Surrogate-model predictions

When rutile-type IrO2 (101) on a face-centered cubic Pd (110) substrate is calculated with estimated r2SCAN+rVV10, the interfacial work of separation is 2.32 J m⁻².

When R-3m YOF(0001) on P2/c LuTaO4(010) is calculated with estimated r2SCAN+rVV10, the interfacial work of separation is 1.15 J m⁻².

When NaCl-type TbAs (100) on a hexagonal KSnAs (10-10) substrate is calculated with estimated r2SCAN+rVV10 (remark: this method failed a lab check: work of separation), the interfacial work of separation is 0.75 J m⁻².

We ran estimated r2SCAN+rVV10 on hexagonal Ru (10-11) on an orthorhombic SrSn (010) substrate and found that its interfacial work of separation is 2.04 J m⁻².

We ran estimated r2SCAN+rVV10 on cubic GeTe (100) on a cubic CsPbBr3 (100) substrate and found that its interfacial work of separation is 0.41 J m⁻².

When orthorhombic Ta3S2 (010) on a tetragonal Pd4Se (110) substrate is calculated with estimated r2SCAN+rVV10, the interfacial work of separation is 1.81 J m⁻².

When hexagonal MgTe (10-10) on a foordite SnNb2O6 (100) substrate is calculated with estimated r2SCAN+rVV10, the interfacial work of separation is 0.25 J m⁻².

When tetragonal PtS (110) on a trigonal CaI2 (0001) substrate is calculated with estimated r2SCAN+rVV10, the interfacial work of separation is 0.27 J m⁻².